Estimated by a model fitted to DFT

surrogate r²SCAN+rVV10 gives RuAl(100) on top of MgRh₂O₄(110) (remark: this method failed a lab check: work of separation) a work of separation of 4.1 J/m².

surrogate r²SCAN+rVV10 gives NdCd(110) on top of PrMg(100) a work of separation of 1.9 J/m².